Estimates for ideal, clean interfaces

Compound; Theory; Remark; Result
orthorhombic NiSi(111)/cubic CuI(110) stack; estimated r2SCAN+rVV10; this method failed a lab check: work of separation; work of separation per unit area 1.34 J m-2
Cu(001)/Al2SiO5(101) (andalusite type) stack; estimated r2SCAN+rVV10; this method failed a lab check: a work of adhesion's change between two substrates; interface separation energy 0.85 J m-2